Estimates for ideal, clean interfaces

Calculations on hexagonal Zr(0001) deposited on cubic SrPd₂(100) with estimated r2SCAN+rVV10 yield a work per unit area to separate the interface into two free surfaces of 3.16 J/m^2.

Calculations on Ni(001) in contact with NbC(001) with estimated r2SCAN+rVV10 (remark: this method has passed no lab check, and failed one on pairs that react) yield a reversible work per unit area to separate the interface into two free surfaces of 3.39 J/m^2.

With estimated r2SCAN+rVV10, we obtain for orthorhombic Ru₅Si₃(110) deposited on tetragonal AgLaOS(001) (remark: this method failed a lab check: work of separation) a work per unit area to separate the interface into two free surfaces of 2.14 J/m^2.

Calculations on Ce(111) in contact with TiAl-terminated Ti₃AlC(111) with estimated r2SCAN+rVV10 (remark: this method has passed no lab check, and failed one on pairs that react) yield a reversible work per unit area to separate the interface into two free surfaces of 2.83 J/m^2.

Calculations on I4/mmm Rb2HgO2(001) on Fd-3m ZnGa2O4(100) with estimated r2SCAN+rVV10 yield a work per unit area to separate the interface into two free surfaces of 0.93 J/m^2.

With estimated r2SCAN+rVV10, we obtain for I4/mcm Fe2B(101) on Fd-3m C(111) (remark: this method failed a lab check: work of separation) a work per unit area to separate the interface into two free surfaces of 4.08 J/m^2.

Calculations on P63/mmc Co(10-10) on P63/mmc Ti3Al(10-10) with estimated r2SCAN+rVV10 yield a work per unit area to separate the interface into two free surfaces of 4.68 J/m^2.

Calculations on Cmcm TaB(010) on Cmcm InI(010) with estimated r2SCAN+rVV10 (remark: this method failed a lab check: work of separation) yield a work per unit area to separate the interface into two free surfaces of 2.03 J/m^2.